Estimated by a model fitted to DFT

With estimated DFT-HSE06, we obtain for the complex formed by a Mg substitutional on Zr and a Nb substitutional on Zr (Mg(Zr)–Nb(Zr)) in monoclinic zirconium oxide (space group P2₁/c) (remark: shallow levels aren't counted) a (1-/2-) thermodynamic transition level above the valence band edge of 4.24 eV.

Calculations on B on W's site next to Sn on W's site in 2H-WSe2 (space group P63/mmc) with ML-DFT-HSE06 (remark: shallow levels aren't counted) yield a (2-/3-) thermodynamic transition level above the valence band edge of 1.04 eV.

Calculations on the complex formed by a Cu substitutional on W and a Mo substitutional on W (Cu(W)–Mo(W)) in 2H-tungsten disulphide with estimated DFT-HSE06 (remark: shallow levels aren't counted) yield a (2-/3-) thermodynamic transition level above the valence band edge of 1.42 eV.

With ML-estimated DFT-HSE06, we obtain for the complex formed by K in an interstitial position and Mn in an interstitial position (Kᵢ–Mnᵢ) in baddeleyite-type hafnium dioxide (remark: shallow levels aren't counted) a (2+/1+) thermodynamic transition level above the valence band edge of 3.23 eV.

With ML-predicted DFT-HSE06, we obtain for As on O's site next to Sr on Hf's site in HfSiO4 (space group I41/amd) (remark: shallow levels aren't counted) a (2-/3-) thermodynamic transition level above the valence band edge of 4.06 eV.

Calculations on interstitial N next to interstitial O in zinc-blende SiGe (space group F-43m) (an ordered alloy) with ML-DFT-HSE06 (remark: shallow levels aren't counted) yield a (0/1-) thermodynamic transition level above the valence band edge of 0.57 eV.

With surrogate DFT-HSE06, we obtain for the complex formed by an In substitutional on Si and a Mg substitutional on Si (In(Si)–Mg(Si)) in 4H-silicon carbide (space group P6₃mc) (remark: shallow levels aren't counted) a (2-/3-) thermodynamic transition level above the valence band edge of 1.82 eV.

With estimated DFT-HSE06, we obtain for the complex formed by a P substitutional on O and K in an interstitial position (P(O)–Kᵢ) in α-aluminium oxide (remark: shallow levels aren't counted) a (6+/5+) thermodynamic transition level above the valence band edge of 0.36 eV.

With ML-estimated DFT-HSE06, we obtain for Cd on Si's site next to Sn on Si's site in alpha-quartz SiO2 (space group P3221) (remark: shallow levels aren't counted) a (1-/2-) thermodynamic transition level above the valence band edge of 3.06 eV.

With ML-estimated DFT-HSE06, we obtain for the complex formed by a Re substitutional on Ga and a Si substitutional on Ga (Re(Ga)–Si(Ga)) in gallium(III) nitride (remark: shallow levels aren't counted) a (4+/3+) thermodynamic transition level above the valence band edge of 0.2 eV.

With ML-estimated DFT-HSE06, we obtain for the complex formed by a N substitutional on O and a P substitutional on Hf (N(O)–P(Hf)) in monoclinic HZO (space group Pc) (an ordered alloy) (remark: shallow levels aren't counted) a (0/2-) thermodynamic transition level above the valence band edge of 4.59 eV.

With surrogate DFT-HSE06, we obtain for the complex formed by a Fe substitutional on Ga and a Si substitutional on Ga (Fe(Ga)–Si(Ga)) in gallium(III) phosphide (remark: shallow levels aren't counted) a (1+/0) thermodynamic transition level above the valence band edge of 0.47 eV.

With ML-DFT-HSE06, we obtain for a vacancy of O next to interstitial Cu in cubic Y2O3 (space group Ia-3) (remark: shallow levels aren't counted) a (1+/0) thermodynamic transition level above the valence band edge of 4.9 eV.

With ML-DFT-HSE06, we obtain for the complex formed by a Ta substitutional on Sc and a Sc vacancy defect (Ta(Sc)–Vac(Sc)) in cubic scandium(III) oxide (remark: shallow levels aren't counted) a (1-/2-) thermodynamic transition level above the valence band edge of 5.27 eV.

Calculations on the complex formed by a monovacancy and Co in an interstitial position (Vac(Si)–Coᵢ) in silicon with ML-predicted DFT-HSE06 (remark: shallow levels aren't counted) yield a (1-/2-) thermodynamic transition level above the valence band edge of 1.11 eV.

Calculations on the complex formed by a Na substitutional on Zn and a Nb substitutional on Zn (Na(Zn)–Nb(Zn)) in zinc(II) oxide with surrogate DFT-HSE06 (remark: shallow levels aren't counted) yield a (2+/1+) thermodynamic transition level above the valence band edge of 1.95 eV.

Calculations on a Zn-for-B substitution complexed with Cl at an interstitial site in cubic BAs with surrogate DFT-HSE06 (remark: shallow levels aren't counted) yield a (1-/2-) thermodynamic transition level above the valence band edge of 1.62 eV.

With surrogate DFT-HSE06, we obtain for the complex formed by a Ti substitutional on Ga and Cr in an interstitial position (Ti(Ga)–Crᵢ) in monoclinic IGZO (space group P2/m) (an ordered alloy) (remark: shallow levels aren't counted) a (3+/2+) thermodynamic transition level above the valence band edge of 1.63 eV.

Calculations on the complex formed by a C substitutional on O and interstitial In (C(O)–Inᵢ) in cubic indium sesquioxide with surrogate DFT-HSE06 (remark: shallow levels aren't counted) yield a (1+/0) thermodynamic transition level above the valence band edge of 2.52 eV.

Calculations on the complex formed by C in an interstitial position and Co in an interstitial position (Cᵢ–Coᵢ) in rutile titania (space group P4₂/mnm) with estimated DFT-HSE06 (remark: shallow levels aren't counted) yield a (7+/6+) thermodynamic transition level above the valence band edge of 0.87 eV.

Calculations on Ag on Zn's site next to B on Zn's site in zinc-blende ZnSe (space group F-43m) with surrogate DFT-HSE06 (remark: shallow levels aren't counted) yield a (1+/0) thermodynamic transition level above the valence band edge of 0.17 eV.

With estimated DFT-HSE06, we obtain for B on Ca's site next to interstitial H in CaF2 (space group Fm-3m) (remark: shallow levels aren't counted) a (3+/2+) thermodynamic transition level above the valence band edge of 0.12 eV.

With ML-DFT-HSE06, we obtain for the complex formed by an Al substitutional on Si and a Na substitutional on Si (Al(Si)–Na(Si)) in beta-silicon nitride (space group P6₃/m) (remark: shallow levels aren't counted) a (3-/4-) thermodynamic transition level above the valence band edge of 3.49 eV.

With surrogate DFT-HSE06, we obtain for the complex formed by a Na substitutional on Sn and an Y substitutional on Sn (Na(Sn)–Y(Sn)) in rutile stannic oxide (remark: shallow levels aren't counted) a (0/1-) thermodynamic transition level above the valence band edge of 1.1 eV.

Calculations on P on Mg's site next to interstitial N in MgO (space group Fm-3m) with estimated DFT-HSE06 (remark: shallow levels aren't counted) yield a (3+/2+) thermodynamic transition level above the valence band edge of 1.25 eV.

With ML-predicted DFT-HSE06, we obtain for C on La's site next to Sr on La's site in hexagonal La2O3 (space group P-3m1) (remark: shallow levels aren't counted) a (3+/2+) thermodynamic transition level above the valence band edge of 0.45 eV.

With ML-DFT-HSE06, we obtain for the complex formed by a Hf substitutional on Al and a Sr substitutional on Al (Hf(Al)–Sr(Al)) in aluminum arsenide (remark: shallow levels aren't counted) a (1+/0) thermodynamic transition level above the valence band edge of 0.24 eV.

With surrogate DFT-HSE06, we obtain for the complex formed by a K substitutional on B and a Li substitutional on B (K(B)–Li(B)) in cubic boron nitride (space group F4̄3m) (remark: shallow levels aren't counted) a (2-/3-) thermodynamic transition level above the valence band edge of 3.67 eV.

With estimated DFT-HSE06, we obtain for C on Ga's site next to interstitial Li in beta-Ga2O3 (space group C2/m) (remark: shallow levels aren't counted) a (3+/2+) thermodynamic transition level above the valence band edge of 0.08 eV.

Calculations on the complex formed by a Zn substitutional on Al and Na in an interstitial position (Zn(Al)–Naᵢ) in aluminum nitride with surrogate DFT-HSE06 (remark: shallow levels aren't counted) yield a (1+/0) thermodynamic transition level above the valence band edge of 0.34 eV.

With ML-estimated DFT-HSE06, we obtain for N on Ge's site next to interstitial C in diamond-cubic Ge (space group Fd-3m) (remark: shallow levels aren't counted) a (1+/0) thermodynamic transition level above the valence band edge of 0.13 eV.

With estimated DFT-HSE06, we obtain for the complex formed by As on a lattice site and K in an interstitial position (As(C)–Kᵢ) in cubic diamond (carbon) (remark: shallow levels aren't counted) a (1+/0) thermodynamic transition level above the valence band edge of 4.14 eV.